At the ML-HSE06 level, CaSi(PO4)2 [C2/m, #12] shows a predicted electronic band gap of 7.52 eV.
At the ML-HSE06 level, yttrium selenide fluoride (YSeF) [P3m1, #156] shows a predicted electronic band gap of 3.28 eV.
At the ML-DD-RSH-CAM with spin-orbit coupling level, thallium metaniobate (TlNbO3) [C2/m, #12] shows a predicted electronic band gap of 3.97 eV.
According to ML-HSE06, CaSn3SiN4 [Cm, #8] has a predicted electronic band gap of 1.10 eV.
According to ML-HSE06, RbMgPuTe3 [P2_12_12_1, #19] has a predicted electronic band gap of 1.90 eV.
At the ML-HSE06 level, C3H3NOS2 [P2_1/c, #14] shows a predicted electronic band gap of 3.44 eV.
According to ML-HSE06, AgPb2PaS5 [Cmc21] has a predicted electronic band gap of 1.86 eV.
At the ML-HSE06 level, Sc8SnSi7O28 [P1, #1] shows a predicted electronic band gap of 6.09 eV.